ML-HSE06 gives In2Eu3Ni2O12 (C2) (remark: without LO-TO splitting) an ω_max(Γ) of 704 cm⁻¹.

ML-r2SCAN gives Gd3LuPa4O16 (P-4m2, #115) (remark: without LO-TO splitting) an ω_max(Γ) of 649 cm⁻¹.

ML-r2SCAN predicts that CuAl2Sn2P5 (P1, #1) (remark: without LO-TO splitting) has an ω_max(Γ) of 429 cm⁻¹.

ML-PBEsol+U gives FeIn31O48 (R-3, #148) (remark: without LO-TO splitting) an ω_max(Γ) of 647 cm⁻¹.

ML-r²SCAN+U gives MgP3O6 (Pmm2, #25) (remark: without LO-TO splitting) an ω_max(Γ) of 1202 cm⁻¹.

ML-r2SCAN gives Al2UO6 (P-31m, #162) (remark: without LO-TO splitting) an ω_max(Γ) of 778 cm⁻¹.

ML-r²SCAN+rVV10 gives CsLiThS3 (Cmcm, #63) (remark: without LO-TO splitting) an ω_max(Γ) of 409 cm⁻¹.

ML-r2SCAN predicts that FrSr2IO6 (R3, #146) (remark: without LO-TO splitting) has an ω_max(Γ) of 697 cm⁻¹.

ML-r2SCAN predicts that Mg3V2S8 (R-3m, #166) (remark: without LO-TO splitting) has an ω_max(Γ) of 492 cm⁻¹.

ML-r²SCAN+rVV10 gives Ca3N6Cl4F2 (Cc, #9) (remark: without LO-TO splitting) an ω_max(Γ) of 2367 cm⁻¹.

ML-r²SCAN+rVV10 predicts that Ca4NH5 (P-3m1, #164) (remark: without LO-TO splitting) has an ω_max(Γ) of 1128 cm⁻¹.

ML-r2SCAN predicts that PdSiSe3 (R3, #146) (remark: without LO-TO splitting) has an ω_max(Γ) of 474 cm⁻¹.